Approximate values from a learned model for materials that may not exist (not first-principles results).

La2ZrCuNi3P6 (space group P-4m2) by ML-r2SCAN => figure of merit ρ0λ 24.0 ×10⁻¹⁶ Ω m²
Os5CoIr6 (space group C2/m) by ML-r2SCAN => figure of merit ρ0λ 9.9 ×10⁻¹⁶ Ω m²
Nb2Rh9Zn (space group P4/mmm) by ML-r2SCAN => figure of merit ρ0λ 9.6 ×10⁻¹⁶ Ω m²
Mg2AlCBi (space group P4/mmm) by ML-r2SCAN => figure of merit ρ0λ 35.7 ×10⁻¹⁶ Ω m²
MnCoPd3 (space group Cmcm) by ML-r2SCAN => figure of merit ρ0λ 14.6 ×10⁻¹⁶ Ω m²
Sc3Ag3GeTe8 (space group I-42m) by ML-r2SCAN+rVV10 => figure of merit ρ0λ 229 ×10⁻¹⁶ Ω m²
Ti2Si3As (space group I-4m2) by ML-r2SCAN => figure of merit ρ0λ 19.6 ×10⁻¹⁶ Ω m²
BaIr5In2 (space group Immm) by ML-r2SCAN => figure of merit ρ0λ 14.3 ×10⁻¹⁶ Ω m²
La8Y3Ge2S4N4 (space group P3) by ML-r2SCAN => figure of merit ρ0λ 40.8 ×10⁻¹⁶ Ω m²
Zr5CuSb3 (space group P63/mcm) by ML-r2SCAN => figure of merit ρ0λ 23.9 ×10⁻¹⁶ Ω m²
Al3Nd3ScTe8 (space group Cmc21) by ML-r2SCAN+rVV10 => figure of merit ρ0λ 67 ×10⁻¹⁶ Ω m²
Zr2InMn (space group Pmmm) by ML-r2SCAN => figure of merit ρ0λ 19.3 ×10⁻¹⁶ Ω m²
YAl18PtW4 (space group Pm) by ML-r2SCAN => figure of merit ρ0λ 35.0 ×10⁻¹⁶ Ω m²
PdAg4Al2 (space group P4/nmm) by ML-r2SCAN => figure of merit ρ0λ 11.6 ×10⁻¹⁶ Ω m²
Sc4Au3Ga (space group R-3m) by ML-r2SCAN => figure of merit ρ0λ 13.6 ×10⁻¹⁶ Ω m²
Y5ZrSi4 (space group P4/m) by ML-r2SCAN => figure of merit ρ0λ 35.2 ×10⁻¹⁶ Ω m²
Y6Fe2P (space group Immm) by ML-r2SCAN => figure of merit ρ0λ 48.4 ×10⁻¹⁶ Ω m²
CrMnGaC (space group P-3m1) by ML-r2SCAN => figure of merit ρ0λ 26.0 ×10⁻¹⁶ Ω m²
Pb8AsSe4O3 (space group R-3m) by ML-r2SCAN => figure of merit ρ0λ 75 ×10⁻¹⁶ Ω m²
Sc2GeSb2AsPt4 (space group Cmcm) by ML-r2SCAN => figure of merit ρ0λ 22.8 ×10⁻¹⁶ Ω m²
SrAg4In (space group Cmmm) by ML-r2SCAN => figure of merit ρ0λ 12.4 ×10⁻¹⁶ Ω m²
Ca3Ag2Ga7 (space group R-3m) by ML-r2SCAN => figure of merit ρ0λ 14.4 ×10⁻¹⁶ Ω m²
InIr2 (space group P42/n) by ML-r2SCAN => figure of merit ρ0λ 18.8 ×10⁻¹⁶ Ω m²
La2MnSi (space group Amm2) by ML-r2SCAN => figure of merit ρ0λ 35.5 ×10⁻¹⁶ Ω m²
Ag5AuZn2 (space group Pbam) by ML-r2SCAN => figure of merit ρ0λ 10.4 ×10⁻¹⁶ Ω m²
Na3In2Si6Pt3 (space group R-3m) by ML-r2SCAN => figure of merit ρ0λ 28.4 ×10⁻¹⁶ Ω m²
C15 yttrium dialuminide by ML-r2SCAN => figure of merit ρ0λ 16.4 ×10⁻¹⁶ Ω m²
CeCuGa3 (space group I4mm) by ML-r2SCAN => figure of merit ρ0λ 20.3 ×10⁻¹⁶ Ω m²
Ca2Au3Sn4Bi (space group R-3m) by ML-r2SCAN => figure of merit ρ0λ 24.4 ×10⁻¹⁶ Ω m²
BaCaMgIn (space group F-43m) by ML-r2SCAN => figure of merit ρ0λ 19.1 ×10⁻¹⁶ Ω m²
Pd2NiGa3 (space group P4/mmm) by ML-r2SCAN => figure of merit ρ0λ 8.9 ×10⁻¹⁶ Ω m²
Ir3Cu2Rh2 (space group I4/mmm) by ML-r2SCAN => figure of merit ρ0λ 7.7 ×10⁻¹⁶ Ω m²